Calculated results with some random noise added

Calculations on Sb atom at an interstitial site with charge -1 in monoclinic ZrO2 with approximate r2SCAN yield a diffusion barrier (within the (1 0 0) plane) of 2.18 eV. With approximate r2SCAN, we obtain for migration of interstitial copper in CaF2 (Fm-3m) (fluorite-type, charge +1) an activation energy for migration (in all three dimensions) of 1.67 eV. With approximate r2SCAN, we obtain for Fe migration by the interstitial mechanism in TiO2 (P42/mnm) (rutile, charge +3, unpaired electrons: 3) (remark: The test that the top is a first-order saddle didn't settle; If the spin changes on the way, to 5 unpaired electrons, the barrier in r2SCAN could be as low as 0.20 eV; In HSE06 the form with 5 unpaired electrons is 0.30 eV lower, and its own barrier is 0.24 eV) a migration barrier (along [0 0 1]) of 0.73 eV. Calculations on mobile interstitial Cu in charge state +1 in SnO2 (rutile) with approximate r2SCAN yield a migration barrier (along [0 0 1]) of 0.35 eV. Calculations on interstitially diffusing Ta in the +2 charge state in HfO2 (Pca21) (polar orthorhombic, unpaired electrons: 1) with approximate r2SCAN (remark: r2SCAN's barrier changed by +0.33 eV from the smaller supercell to the larger, so it may not be converged in the cell's size) yield a migration barrier (along [0 0 1]) of 2.89 eV. With approximate r2SCAN, we obtain for the interstitial P atom in charge state +1 in zinc-blende CdTe (remark: At the highest saddle the closed shell isn't the lowest electronic state) a migration barrier (in all three dimensions) of 0.9 eV.